Machine-learning estimates, not calculations

When Li substituting for Hf paired with a Sr atom occupying a Hf site in monoclinic HfO2 is calculated with surrogate HSE06 (remark: shallow levels aren't counted), the ε(-3/-5) above the valence band maximum is 2.66 eV.